| crystal | functional | remark | electron barrier [eV] |
|---|---|---|---|
| GdSi contact to AlGaN2 (0001) | ML-r²SCAN with HSE06 band edges | this method failed a lab check; 4f levels left out | 0.8 |
| ErH2 on GaSb(001) | ML-r²SCAN with HSE06 band edges | this method failed a lab check; 4f levels left out | 0.1 |
| NbC contact to AlN (0001) | ML-r²SCAN with HSE06 band edges | this method failed a lab check | 2.1 |
| PtSn4 contact to SiGe (100) | ML-r²SCAN with HSE06 band edges | this method failed a lab check | 0.8 |
| MoNi3 contact to Ga2AsP (001) | ML-r²SCAN with HSE06 band edges | this method failed a lab check | 1.1 |
| Y3Si5 contact to 4H-SiC (0001) | ML-r²SCAN with HSE06 band edges | this method failed a lab check | 1.1 |
| Hf2Si contact to diamond (111) | ML-r²SCAN with HSE06 band edges | this method failed a lab check | 4.1 |
| TiCr2 contact to InAlAs2 (001) | ML-r²SCAN with HSE06 band edges | this method failed a lab check | 0.6 |